These calculated values have been blurred a little, so none is exact.

Estimated segregation energy (from the interior of Si) for Cu_i at the Ge/Si(110) heterointerface (1.59 × 10¹⁴ atoms per square centimeter) (remark: another sort of site lies lower) (approximate DFT (r2SCAN)): 0.0 eV.
With approximate DFT (r2SCAN), the segregation energy (from the interior of Si0.5Ge0.5) for substitutional Mg on Ge or Si sites at the Si0.5Ge0.5/Si(110) interface (1.19 × 10¹⁴ atoms per square centimeter) (remark: another sort of site lies lower; the alloy is an ordered stand-in) is -0.06 eV.
Estimated hole barrier for hexagonal Ti2AlC(0001)/tetragonal AlInP2(112) [zincblende (110)] (remark: this method failed a lab check: a barrier's change between two metals on one substrate) (approximate r²SCAN+rVV10 with HSE06 band edges): about 0.84 eV.
Checked the approximate DFT (r2SCAN) lowest energy found relative to the nearest pair (charge +2, 4.24 Å apart) for a defect pair of substitutional fluorine on the oxygen site and substitutional fluorine on the oxygen site in bixbyite scandium oxide and got about 0.27 eV.
The binding energy (positive if they attract) (Fermi level at the conduction band's bottom) that approximate hybrid DFT (HSE06) assigns to a defect pair of substitutional titanium on the aluminum site and substitutional scandium on the aluminum site in w-aluminum nitride is 0.05 eV.
The electron barrier from the lower sheet into the upper that approximate r²SCAN+rVV10 with HSE06 band edges assigns to the 2D heterostructure MoS2/PdSe2 is -0.48 eV.
The approximate hybrid DFT (HSE06) functional places the metastable transition level below conduction band (+7/+6) for a defect pair of substitutional sulfur on the oxygen site and substitutional niobium on the hafnium site in monoclinic hafnium oxide (remark: Nb_Hf–S_O(+7) may not be converged; a level of Nb_Hf–S_O may be missing) at about 4.5 eV.
Entry for P-3m1 TiSe2(0001) on Pn-3m Cu2O(111) (remark: this method failed a lab check: a barrier's change between two metals on one substrate): approximate r²SCAN+rVV10 with HSE06 band edges electron barrier = 1.28 eV.
Density functional theory with approximate hybrid DFT (HSE06) puts the migration barrier (along [0 0 1]) for migration of the chromium interstitial in hafnium oxide (Pca21, No. 29, polar orthorhombic, q=+3, unpaired electrons: 3) at 3.1 eV.
The approximate r²SCAN (Ansatz, on a learned potential's structure, mesh ang: 48) segregation energy per defect for a Σ3 (112) twin boundary in molybdenum with oxygen replacing the host atom at one spacious site per 2 boundary unit cells is 0.0 eV.
For the binding energy (positive if they attract) (Zn_Al(-1) + v_Al(-1) → Zn_Al–v_Al(-2)) of a defect pair of the aluminum vacancy and substitutional zinc on the aluminum site in alpha-alumina (R-3c, No. 167) (remark: Zn_Al–v_Al can rearrange into a lower defect; v_Al can rearrange into a lower defect), approximate hybrid DFT (HSE06) yields -0.02 eV.
